Crystal, Symmetry, System, Method, Remark, Result
Ca1 O3 Si1, P1̄, C-for-O substitution (C_O), ML-r2SCAN with HSE06 band edges, further charges may be stable, donor level (0/+) above Ev 2.81 eV
B1 Sc3 Se6, P3̄, "(022̄1) surface, from the bulk band edges", ML-HSE06 hybrid DFT, -, valence band maximum below the vacuum level 6.15 eV
Ni₂ZnGe₂ (nickel zinc germanide), P3̄m1, -, ML-r2SCAN meta-GGA, -, estimated E_gap 0.00 eV
Na₃Be₂ZnP₃ (sodium beryllium zinc phosphide), Cmcm, -, "ML-HSE06 with spin-orbit coupling where it matters, averaged at 300 K, over all directions", -, average effective mass of holes with the HSE06 hybrid functional 0.54 m₀
Cs3 Cu1 Nb1 S4 Se2 Ti1, P1̄, -, ML-HSE06 hybrid DFT, -, estimated E_gap 1.39 eV
amorphous Ge42Se36Si22, -, -, ML-r2SCAN+rVV10, a learned potential made the glass, density 4.28 g/cm³
MgZnW2N4, P-3m1, -, ML-r2SCAN meta-GGA, -, estimated E_gap 0.73 eV
"amorphous Mg–La–Ba–O (29.5 at.% Mg, 12.6 at.% La, 4.7 at.% Ba and 53.2 at.% O)", -, -, ML-r2SCAN+rVV10, a learned potential made the glass, density 4.53 g/cm³
amorphous MgGeTeSe (atomic ratio Mg:Ge:Te:Se = 9:24:20:47), -, -, ML-r2SCAN+D3, a learned potential made the glass, energy of formation per atom -0.23 eV/atom
Pnma BaCl2(100) on Fm-3m SrSe(100), -, -, ML-r2SCAN+rVV10, this method failed a lab check, work of separation 0.48 J m⁻²
VTe₂–ML BiOI interface, -, -, ML-r2SCAN+rVV10 with HSE06 band edges, this method failed a lab check, n-SBH 0.05 eV
"amorphous Hf–Ti–Nb–O (13.9 at.% Hf, 11.9 at.% Ti, 6.5 at.% Nb and 67.7 at.% O)", -, -, ML-r2SCAN+rVV10, a learned potential made the glass, ΔE_form -3.38 eV/atom
La6 O18 Si1 Sr3 Ti2, P1̄, -, ML-r2SCAN meta-GGA, -, electronic contribution to the dielectric constant from r2SCAN 4.15
Cu₃Au (100)/cubic GaN (110) interface, -, -, ML-r2SCAN+rVV10 with HSE06 band edges, this method failed a lab check, n-SBH 1.10 eV
Ru1 S1 Te1, Pbca, (100) surface, ML-r2SCAN+rVV10, -, surface energy 1.22 J m⁻²
As2 Ba4 Se1, I4̄2d, -, ML-r2SCAN meta-GGA, -, electronic contribution to the dielectric constant from r2SCAN 7.57